compound	space group	functional	result
Co2MnS4	#91	ML-r²SCAN	interband ε2 (1.5 eV) 11.3
Mn7CrTi16O40	#1	ML-r2SCAN+U	largest atomic moment 4.3 μB
Sc5MgCo3	P-42m	ML-r²SCAN	Debye temperature 353 K
C3H4LiN7O	#2	ML-r2SCAN+rVV10 shifted to the HSE06 gap	birefringence at 589 nm 0.43
SrCaV2O7	#14	ML-r²SCAN	ionic permittivity 6.4
Sr5Y3P10	#82	ML-r2SCAN+rVV10	colour CIELAB (L*) 63.9
Th10Cu3PdO24	#65	ML-r²SCAN	distance to the next conduction band of its spin 0.84 eV
C15H12N2O	#2	ML-r²SCAN	estimated gap slope with log volume 0.98 eV
Sr3Cu3(AsO4)4	#47	ML-r²SCAN	distance to the next conduction band of its spin 0.02 eV
YTiGe3	P-6	ML-r2SCAN+rVV10	cohesive energy 4.96 eV/atom
LiP10	#2	ML-r2SCAN with spin–orbit coupling	valence spin splitting coefficient α 0.0000 eV Å
SnNa3Se6	#193	ML-r²SCAN	unscreened plasma energy of free electrons 2.32 eV